Estimates for ideal, clean interfaces

{"compound": "Cr(110) on InTaO4(010) (wolframite structure)", "method": "surrogate r2SCAN+rVV10", "remark": "this method failed a lab check: a work of adhesion's change between two substrates", "interface separation energy [J/m^2]": 2.36}